{"formula": "MgBeSe2", "sg": "#33", "xc": "ML-r2SCANh", "ΔH_f [eV atom⁻¹]": -1.21}
{"formula": "CaMoO", "sg": "#63", "xc": "ML-r2SCAN", "ΔH_f [eV atom⁻¹]": -1.78}
{"formula": "ScRhCu2", "sg": "#131", "xc": "ML-r2SCAN", "ΔH_f [eV atom⁻¹]": -0.41}
{"formula": "MgNi4Si6", "sg": "#121", "xc": "ML-r2SCAN", "ΔH_f [eV atom⁻¹]": -0.27}